cobalt monosilicide (110) on monoclinic zirconia(11-1) by ML-r2SCAN+rVV10 (remark: this method failed a lab check) => work of separation 1.18 J/m²
Ti3Ru2Cd(001) surface [P4/mmm, #123] by ML-RPBE => adsorption energy of H by RPBE -0.58 eV
K2Ni3S4 [Fddd, #70], neutral V_S, S-rich chemical potentials by ML-DFT-r2SCAN => defect formation energy 2.55 eV
Y3AlN4 [Pm, #6] by ML-r2SCAN+rVV10 => mean lattice thermal conductivity with one isotope of each element at 300 K by the Boltzmann equation in r2SCAN 10.3 W/(m K)
Ba2V5O9 [P4/mmm, #123] by ML-r2SCAN+U => predicted band gap 0.00 eV
RhSbS3 [R-3], neutral S vacancy, S-rich by ML-r2SCAN+D4 => defect formation energy 1.90 eV
FeCu4Al [F-43m, #216] by ML-DFT (LDA) => bulk modulus 175 GPa
YTe on InGaP2(110) by ML-DFT-r2SCAN => interface energy -0.20 J/m²
Zr3Cu4Si2/InAlP2(001) Schottky contact by ML-r2SCAN with HSE06 band edges (remark: this method failed a lab check) => electron barrier 1.00 eV
trichromium silicide/diamond(111) Schottky contact by ML-r2SCAN with HSE06 band edges (remark: this method failed a lab check) => electron barrier 4.02 eV
VW3(PO4)6(001) surface [P1, #1], from the bulk band edges by ML-DFT-HSE06 => ionization energy 7.54 eV
NbRh/boron phosphide (001) Schottky contact by ML-r2SCAN with HSE06 band edges (remark: this method failed a lab check) => electron barrier 1.20 eV
Al0.3125In0.6875As/GaSb0.4375As0.5625 heterostructure (substrate: InP(001)) by ML-HSE06 with spin–orbit coupling (remark: this method failed a lab check) => hole barrier from the first layer into the second -0.48 eV
NaHfO(AsO4) [C2/m] by ML-DFT-r2SCAN => hole mass 2.58 m_e
K3Ca4AlNi3Ag2F22 [Cm, #8] by ML-DFT-r2SCAN => static permittivity 8.5
PbTi3O7 [P21/m, #11] by ML-DFT-HSE06 => electronic permittivity 5.48
CeCrF6 [Fm-3m] by ML-r2SCAN+U and HSE06 => electronic permittivity 2.12
Li2GaTi2IrO8 [P212121] by ML-r2SCAN+U and HSE06 => static permittivity 18.1
HfIr3/H-terminated diamond(100) Schottky contact by ML-r2SCAN with HSE06 band edges (remark: this method failed a lab check) => electron barrier 4.66 eV
Ca4Mn3AlO10 [Pm, #6] by ML-r2SCAN+U => bulk modulus 136 GPa
a-Ti22.7Al12.8O64.5 by ML-r2SCAN+rVV10 (remark: a learned potential made the glass) => formation energy -3.27 eV/atom
TiIr3 [Pm-3m] by ML-DFT-r2SCAN => phonon-limited resistivity at 300 K 12.6 μΩ cm
RbK2PuF6(100) surface [P21/c, #14], from the bulk band edges by ML-DFT-HSE06 => ionization energy 3.99 eV
amorphous Zr65Hf23Co9Ti3 oxide by ML-r2SCAN+rVV10 (remark: a learned potential made the glass) => Young's modulus 138 GPa